Properties predicted by machine learning for real and hypothetical materials (not first-principles results).

Calculations on bcc Cs(111)/tetragonal Bi₂O₂Se(103) with ML-r2SCAN+rVV10 (remark: this method failed a lab check) yield a work of separation of 0.8 J/m².
With ML-r2SCAN+rVV10, we obtain for hexagonal YGa₂(101̄1)/monoclinic HfZrO₄(001) [ferroelectric hafnia (100)] (remark: this method failed a lab check) a work of separation of 1.4 J/m².
Calculations on tetragonal CoGa₃(100)/cubic Sr₃SnO(100) with ML-r2SCAN+rVV10 (remark: this method failed a lab check) yield a work of separation of 1.8 J/m².
With ML-r2SCAN+rVV10, we obtain for cubic PrH₂(111)/cubic Mg₃P₂(110) (remark: this method failed a lab check) a work of separation of 1.1 J/m².